Machine-learning estimates, not calculations

Compound, Method, Remark, Work of separation W_sep [J/m2]
GaS (0001) [P6₃/mmc]/Na₃OCl (100) [Pm3̄m], ML-estimated r²SCAN+rVV10, -, 0.36
Te (101̄0) [P3₁21]/LuPO₄ (100) [I4₁/amd], ML-estimated r²SCAN+rVV10, -, 0.33
Mo (110) [Im3̄m]/LuNbO₄ (110) [C2/c], ML-estimated r²SCAN+rVV10, this method failed a lab check: work of separation, 1.37
R-3m Bi(01-15) on I4/mmm Ca4P2O(101), ML-estimated r²SCAN+rVV10, this method failed a lab check: work of separation, 1.01
V₃B₂ (110) [P4/mbm]/SrN₆ (011) [Fddd], ML-estimated r²SCAN+rVV10, this method failed a lab check: work of separation, 3.89
Pd₇Se₄ (010) [P2₁2₁2]/AuSn (101̄0) [P6₃/mmc], ML-estimated r²SCAN+rVV10, -, 1.88
TiAl(101) on RhSi(001) (FeSi structure), ML-estimated r²SCAN+rVV10, "this method has passed no lab check, and failed one on pairs that react", 3.53
P63/mmc Ti2AlN(0001) on P-31m SrSb2O6(10-12), ML-estimated r²SCAN+rVV10, this method failed a lab check: work of separation, 3.87
Pnma LaYO3(001) on F-43m SiC(110), ML-estimated r²SCAN+rVV10, -, 2.47
PdGe (101) [Pnma]/KCuO₂ (010) [Cmcm], ML-estimated r²SCAN+rVV10, this method failed a lab check: work of separation, 0.36
NiSi₂ (111) [Fm3̄m]/MgSe₂ (100) [Pa3̄], ML-estimated r²SCAN+rVV10, this method failed a lab check: work of separation, 0.67
CdF₂ (110)–Cd (0001) interface, ML-estimated r²SCAN+rVV10, this method failed a lab check: a work of adhesion's change between two substrates, 0.72
Gd₂BiO₂ (001) [I4/mmm]/WC (101̄0) [P6̄m2], ML-estimated r²SCAN+rVV10, -, 3.34
Ti (101̄1) [P6₃/mmc]/HgIn (101̄4) [R3̄m], ML-estimated r²SCAN+rVV10, -, 2.67
SrF₂ (110) [Fm3̄m]/CuAlO₂ (112̄0) [R3̄m], ML-estimated r²SCAN+rVV10, -, 0.96
V₃Sb (110) [Pm3̄n]/Ti₃AlN (110) [Pm3̄m], ML-estimated r²SCAN+rVV10, -, 5.38
W (110) [Im3̄m]/LuTaO₄ (010) [P2/c], ML-estimated r²SCAN+rVV10, this method failed a lab check: work of separation, 1.15
Zr₃AlN (010) [Cmcm]/Ca₃SiO (001) [Pnma], ML-estimated r²SCAN+rVV10, this method failed a lab check: work of separation, 1.55
Tl(0001) on Mo-ended Mo3Si(001) (A15 structure), ML-estimated r²SCAN+rVV10, "this method has passed no lab check, and failed one on pairs that react", 1.87
Fm-3m PtSn2(110) on Im-3m Li(110), ML-estimated r²SCAN+rVV10, -, 1.71
Ir₂P (110) [Fm3̄m]/MoN (101̄0) [P6₃mc], ML-estimated r²SCAN+rVV10, -, 3.42
VTc (100) [Pm3̄m]/CaGeN₂ (001) [I4̄2d], ML-estimated r²SCAN+rVV10, this method failed a lab check: work of separation, 3.07
MoO₂ (101) [P4₂/mnm]/AgInSe₂ (101) [I4̄2d], ML-estimated r²SCAN+rVV10, this method failed a lab check: work of separation, 1.02
FeP₂ (101) [Pnnm]/SrWO₄ (001) [I4₁/a], ML-estimated r²SCAN+rVV10, -, 0.68
FeRh (111) [Pm3̄m]/Th (100) [Fm3̄m], ML-estimated r²SCAN+rVV10, -, 3.59
LaSb₅O₁₂ (101̄4) [R3̄m]/CuBSe₂ (110) [I4̄2d], ML-estimated r²SCAN+rVV10, -, 0.86
NdHg (110) [Pm3̄m]/Mo₂B (101) [I4/mcm], ML-estimated r²SCAN+rVV10, -, 3.03
W₅Si₃ (101) [I4/mcm]/Ti₅Te₄ (110) [I4/m], ML-estimated r²SCAN+rVV10, -, 1.74
Ta₂B (001) [I4/mcm]/In₄Se₃ (010) [Pnnm], ML-estimated r²SCAN+rVV10, this method failed a lab check: work of separation, 1.9
Pmc21 InGaN2(010) [wurtzite (10-10)] on Fm-3m KI(100), ML-estimated r²SCAN+rVV10, -, 0.43
RbHoS₂ (0001) [R3̄m]/BaS₃ (001) [P4̄2₁m], ML-estimated r²SCAN+rVV10, -, 0.3
Cu (111) [Fm3̄m]/BaTiSi₃O₉ (0001) [P6̄c2], ML-estimated r²SCAN+rVV10, this method failed a lab check: work of separation, 1.08